Rough figures, taken from calculations and perturbed at random.

Evaluating the binding energy of the complex for neutral pair from neutral constituents (energy cost of separating the pair) for Ga substituting for Zr paired with F substituting for O in m-zirconia with approximate HSE gives about 4.6 eV.
With the approximate HSE functional, the binding energy of the complex for neutral pair from neutral constituents (energy cost of separating the pair) for Be on Al's site next to O on As's site in zinc-blende AlAs (F-43m) works out to 2.20 eV.
For reference, the approximate HSE binding energy of the complex for neutral pair from neutral constituents (energy cost of separating the pair) for N substituting for O paired with Ga substituting for In in cubic indium oxide is 0.0 eV.
Property: binding energy of the complex for neutral pair from neutral constituents (energy cost of separating the pair); system: W substituting for Hf paired with Lu substituting for Hf in monoclinic hafnium oxide; approximate HSE value: about 3.58 eV.
For Al on Zn's site next to Li on Zn's site in InGaZnO4 (P2/m, an ordered alloy), the binding energy of the complex for neutral pair from neutral constituents (energy cost of separating the pair) expected from approximate HSE is 2.86 eV.
Density functional theory with approximate HSE puts the binding energy of the complex for neutral pair from neutral constituents (energy cost of separating the pair) for Al on Hf's site next to Ga on Hf's site in HfZrO4 (Pc, an ordered alloy) (remark: the host may rearrange around Al_Hf–Ga_Hf(0)) at 1.70 eV.
